At the ML-r²SCAN+U shifted to the HSE06 gap level, Ba3Sc2F12 (P-1) shows a birefringence at 589 nm of 0.0133.
According to ML-r²SCAN+rVV10 shifted to the HSE06 gap, Sb9H11Cd2NO13 (P-1, triclinic) has a birefringence at 589 nm of 0.107.